Estimated by a model fitted to DFT

| crystal | space group | case | theory | remark | result |
|---|---|---|---|---|---|
| cubic Y2O3 | - | Fe-N pair (FeY–NO) | ML-HSE06 | shallow levels aren't counted | trap level E_t − E_v (0/2+) 2.1 eV |
| hafnon (HfSiO4) | - | Cl-S pair (ClO–SO) | ML-HSE06 | shallow levels aren't counted | trap level E_t − E_v (-/+) 5.92 eV |
| trigonal La2O3 | P-3m1, No. 164 | interstitial Te (Te_i) diffusion, hexagonal, neutral charge state | ML-predicted r2SCAN | - | migration barrier 0.73 eV |
| alpha-Al2O3 | - | N-Cr pair (N_O–Cr_i) | ML-HSE06 | shallow levels aren't counted | trap depth E_c − E_t (0/+) 3.56 eV |
| wurtzite BeO | - | Cl-Cl pair (Cl_O–Cl_i) | ML-estimated HSE06 | - | pairing energy (positive if bound) for E_F at the CBM 1.19 eV |
| ZnO | - | Cl-C pair (Cl_O–C_i) | estimated HSE06 | - | pairing energy (positive if bound) for (Cl_O-C_i)²⁺ from Cl_O⁺ + C_i⁺ -0.91 eV |
| wurtzite GaN | P63mc | Ca on Ga's site next to Sc on Ga's site | surrogate HSE06 | - | pairing energy (positive if bound) for (Ca_Ga-Sc_Ga)⁻ from Ca_Ga⁻ + Sc_Ga⁰ 0 eV |
| monoclinic ZrO2 | P21/c | Be on Zr's site next to Mg on Zr's site | ML-predicted HSE06 | shallow levels aren't counted | trap level E_t − E_v (2-/-) 1.62 eV |
| alpha-SnO | - | Ga-Ge pair (GaSn–GeSn) | ML-estimated HSE06 | shallow levels aren't counted | trap level E_t − E_v (0/+) 0.17 eV |
| monoclinic InGaZnO4 | P2/m, No. 10 | interstitial Ar (Ar_i) diffusion, ordered crystalline, neutral charge state | ML-predicted r2SCAN | - | migration barrier 1.09 eV |
| ZnTe | - | Cl-H pair (Cl_Te–H_i) | ML-HSE06 | - | pairing energy (positive if bound) for (Cl_Te-H_i)⁰ from Cl_Te⁺ + H_i⁻ 1.1 eV |
| Si | - | complex formed by a Ge substitutional and vanadium in an interstitial position | ML-HSE06 | shallow levels aren't counted | trap level E_t − E_v (0/+) 1.01 eV |